Output of a DFT surrogate for known or invented materials (not first-principles results)

Within ML-r2SCAN+rVV10, Ir–Po–Ga metallic glass (35 at.% Ir, 35 at.% Po and 30 at.% Ga) (remark: a learned potential made the glass) is found to have a Young's modulus (Y) of 59 GPa.
Within ML-r2SCAN with HSE06's shift, amorphous titanium hafnium lanthanum oxide (Hf/(Ti+Hf+La) = 0.36, La/(Ti+Hf+La) = 0.06) (remark: a learned potential made the glass; this method failed a lab check) is found to have a predicted Tauc gap of 4.2 eV.
CdLu6O12Sn (space group No. 146) was studied in ML-r2SCAN+U, where its predicted VBM–CBM gap equals 3.5 eV.
Within ML-HSE, a cadmium-on-mercury antisite in B2CdHgO5 (space group No. 14) (remark: further charges may be stable) is found to have an ε(0/1+) − Ev of 0.5 eV.
B6MoNb4 (space group No. 65) was studied in ML-r²SCAN, where its predicted VBM–CBM gap equals 0.0 eV.
Within ML-r2SCAN with hybrid band edges, an a-P2O5/Ga2AsP gate stack (remark: a learned potential made the glass; this method failed a lab check) is found to have a CBO (barrier for electrons) of 3.6 eV.
Ba2GeO4 (space group Ama2) was studied in ML-r2SCAN and r2SCAN+rVV10, where its electronic contribution to the dielectric constant equals 3.3.
amorphous zirconium titanium hafnium tantalum oxide (Ti/(Zr+Ti+Hf+Ta) = 0.31, Hf/(Zr+Ti+Hf+Ta) = 0.3, Ta/(Zr+Ti+Hf+Ta) = 0.04) was studied in ML-r2SCAN+rVV10 (remark: a learned potential made the glass), where its formation energy equals -3.5 eV atom⁻¹.